* Sr2GaSbP in P2_1/m: ML-r2SCAN+rVV10 reflectance at 650 nm 30.2 %
* V3Bi in Pm-3n: ML-r2SCAN reflectance at 650 nm 60.1 %
* TiAg2ZnGe in P3m1: ML-r2SCAN reflectance at 650 nm 54.6 %
* Sr4SnIr2Ag in R-3m: ML-r2SCAN reflectance at 650 nm 48.5 %